Estimates for ideal, clean interfaces

* I4/mmm TiH2(101) on Fm-3m PbSe(100): surrogate r2SCAN+rVV10 (remark: this method failed a lab check: work of separation) interfacial work of separation 0.69 J m-2
* cubic K2PdCl6(111) covered by hexagonal CaAgP(0001): surrogate r2SCAN+rVV10 interfacial work of separation 1.51 J m-2
* hexagonal close-packed Lu(0001) covered by cubic SrTl(100): surrogate r2SCAN+rVV10 interfacial work of separation 2.18 J m-2
* tetragonal RbAlF4(111) covered by cubic Rb2SnCl6(100): surrogate r2SCAN+rVV10 interfacial work of separation 0.41 J m-2
* cubic MgPd(111) covered by face-centered cubic Pt(111): surrogate r2SCAN+rVV10 interfacial work of separation 3.48 J m-2
* cubic HoTl(110) covered by cubic Nb3Pt(110): surrogate r2SCAN+rVV10 interfacial work of separation 3.41 J m-2
* mullite-type Bi2Al4O9(001) covered by tetragonal CoPt(100): surrogate r2SCAN+rVV10 (remark: this method failed a lab check: work of separation) interfacial work of separation 0.99 J m-2
* cubic ZrRu(111) covered by monoclinic Co2Al9(011): surrogate r2SCAN+rVV10 interfacial work of separation 4.81 J m-2
* rhombohedral LiPb(11-20) covered by hexagonal Sr(0001): surrogate r2SCAN+rVV10 interfacial work of separation 1.18 J m-2
* cubic Ir(111) covered by cubic Laves phase MgCu2(110): surrogate r2SCAN+rVV10 interfacial work of separation 3.98 J m-2
* rhombohedral MoB2(10-14) covered by tetragonal Pt2Si(100): surrogate r2SCAN+rVV10 interfacial work of separation 3.34 J m-2
* tetragonal AgAlSe2(101) covered by CsCl-type YAg(100): surrogate r2SCAN+rVV10 (remark: this method failed a lab check: work of separation) interfacial work of separation 2.35 J m-2
* hexagonal ZnS(10-10) [4H polytype] covered by cubic ZnFe2O4(100): surrogate r2SCAN+rVV10 interfacial work of separation 0.95 J m-2
* GaSe(0001) (P63/mmc) covered by t-ZrO2(101): surrogate r2SCAN+rVV10 interfacial work of separation 0.48 J m-2
* orthorhombic Si2N2O(110) covered by rhombohedral Ga2O3(01-12): surrogate r2SCAN+rVV10 interfacial work of separation 3.14 J m-2
* I4/mcm Ta2B(101) on Im-3m Fe(110): surrogate r2SCAN+rVV10 interfacial work of separation 4.57 J m-2
* P42/mnm CrO2(100) on I4/mmm NbGa3(001): surrogate r2SCAN+rVV10 interfacial work of separation 2.03 J m-2
* orthorhombic Si2N2O(110) covered by A15 Nb3Au(110): surrogate r2SCAN+rVV10 (remark: this method failed a lab check: work of separation) interfacial work of separation 2.97 J m-2
* R-3m RbSmO2(0001) on R-3c Al2O3(0001): surrogate r2SCAN+rVV10 interfacial work of separation 0.8 J m-2
* orthorhombic Hf3AlN(010) covered by cubic TaN(100): surrogate r2SCAN+rVV10 interfacial work of separation 3.46 J m-2
* hexagonal LaCu2(10-11) covered by tetragonal NbPd3(101): surrogate r2SCAN+rVV10 interfacial work of separation 3.1 J m-2
* tetragonal Mn2Au(103) covered by CsCl-type TiRe(111): surrogate r2SCAN+rVV10 interfacial work of separation 3.62 J m-2
* cubic Ag2O(110) covered by hexagonal Pt2Ge(10-10): surrogate r2SCAN+rVV10 (remark: this method failed a lab check: work of separation) interfacial work of separation 2.22 J m-2
* tetragonal MoSi2(001) covered by hexagonal V2AlC(0001): surrogate r2SCAN+rVV10 interfacial work of separation 4.82 J m-2